## monoclinic Gd1 H1 S2 [P2₁/c]
ML-r2SCAN meta-GGA results
bandgap (r2SCAN, SOC not included): 2.38 eV

## tetragonal platinum titanium oxide PtTi₄O₁₀ [I4₁/a]
ML-r2SCAN meta-GGA results
bandgap (r2SCAN, SOC not included): 1.86 eV

## OsMo2Te2Se4 [P3m1]
ML-r2SCAN meta-GGA results
bandgap (r2SCAN, SOC not included): 0.46 eV

## monoclinic rubidium gallium telluride RbGaTe₂ [C2/c]
ML-r2SCAN meta-GGA results
bandgap (r2SCAN, SOC not included): 1.67 eV

## Sr3WO5Cl2 [Cmcm]
ML-r2SCAN meta-GGA results
bandgap (r2SCAN, SOC not included): 4.12 eV

## trigonal Hf2 S3 Se1 [P3̄m1]
ML-r2SCAN meta-GGA results
bandgap (r2SCAN, SOC not included): 1.08 eV

## monoclinic O1 Se1 Sr2 [C2]
ML-r2SCAN meta-GGA results
bandgap (r2SCAN, SOC not included): 2.90 eV

## orthorhombic Ba2 O1 S1 [Pnma]
ML-r2SCAN meta-GGA results
bandgap (r2SCAN, SOC not included): 2.61 eV

## trigonal As3 Br2 Cl1 Mg6 [P3̄m1]
ML-r2SCAN meta-GGA results
bandgap (r2SCAN, SOC not included): 1.84 eV

## cubic rubidium yttrium fluoride RbY₃F₁₀ [Fm3̄m]
ML-r2SCAN meta-GGA results
bandgap (r2SCAN, SOC not included): 7.75 eV

## tetragonal Al1 Ca1 La1 O6 Sr1 [P4̄n2]
ML-r2SCAN meta-GGA results
bandgap (r2SCAN, SOC not included): 2.41 eV

## monoclinic B3 Bi1 Te6 [P2₁/m]
ML-r2SCAN meta-GGA results
bandgap (r2SCAN, SOC not included): 0.32 eV

## triclinic C₄₄H₃₂ [P1̄]
ML-r2SCAN meta-GGA results
bandgap (r2SCAN, SOC not included): 2.68 eV

## triclinic C₁₃H₁₀Cl₂O₆S [P1̄]
ML-r2SCAN meta-GGA results
bandgap (r2SCAN, SOC not included): 3.04 eV

## monoclinic cesium cadmium chloride CsCd₃Cl₇ [C2/m]
ML-r2SCAN meta-GGA results
bandgap (r2SCAN, SOC not included): 3.85 eV

## orthorhombic rubidium osmium hydride Rb₃OsH₇ [Fmm2]
ML-r2SCAN meta-GGA results
bandgap (r2SCAN, SOC not included): 2.85 eV

## triclinic C₃₄H₃₂Cl₄CuN₆O₂ [P1̄]
ML-r2SCAN meta-GGA results
bandgap (r2SCAN, SOC not included): 1.56 eV

## cubic potassium aluminum fluoride K₃AlF₆ [Fm3̄m]
ML-r2SCAN meta-GGA results
bandgap (r2SCAN, SOC not included): 7.50 eV

## monoclinic strontium cobalt uranium oxide Sr₂CoUO₆ [P2₁/c]
ML-r2SCAN meta-GGA results
bandgap (r2SCAN, SOC not included): 1.34 eV

## orthorhombic Al4 S1 Se3 [Pmn2₁]
ML-r2SCAN meta-GGA results
bandgap (r2SCAN, SOC not included): 1.78 eV

## KCa3P3O11 [Pbcn]
ML-r2SCAN meta-GGA results
bandgap (r2SCAN, SOC not included): 6.10 eV

## tetragonal Ga2 S1 Se2 [I4₁md]
ML-r2SCAN meta-GGA results
bandgap (r2SCAN, SOC not included): 2.40 eV

## monoclinic C₈H₁₂Ag₂FeN₄O₂Mo₂ [P2₁/c]
ML-r2SCAN meta-GGA results
bandgap (r2SCAN, SOC not included): 1.65 eV

## cubic barium strontium chromium oxide Ba₂SrCrO₆ [F4̄3m]
ML-r2SCAN meta-GGA results
bandgap (r2SCAN, SOC not included): 0.80 eV

## orthorhombic sodium strontium protactinium selenide Na₃Sr₂PaSe₆ [Cmmm]
ML-r2SCAN meta-GGA results
bandgap (r2SCAN, SOC not included): 1.82 eV

## tetragonal F4 Gd2 O1 [P4₂/mnm]
ML-r2SCAN meta-GGA results
bandgap (r2SCAN, SOC not included): 5.42 eV

## triclinic silver gold sulfide Ag₅Au₃S₄ [P1]
ML-r2SCAN meta-GGA results
bandgap (r2SCAN, SOC not included): 1.17 eV

## triclinic Ag4 P3 Se4 [P1̄]
ML-r2SCAN meta-GGA results
bandgap (r2SCAN, SOC not included): 1.31 eV

## monoclinic silver thallium iodide Ag₃Tl₂I₅ [C2/m]
ML-r2SCAN meta-GGA results
bandgap (r2SCAN, SOC not included): 2.33 eV

## rhombohedral rubidium sodium mercury bromide RbNaHg₂Br₆ [R3̄]
ML-r2SCAN meta-GGA results
bandgap (r2SCAN, SOC not included): 2.60 eV

## KLiGa2H2N2 [C2]
ML-r2SCAN meta-GGA results
bandgap (r2SCAN, SOC not included): 2.98 eV

## KSnBr2F [P21/m]
ML-r2SCAN meta-GGA results
bandgap (r2SCAN, SOC not included): 3.18 eV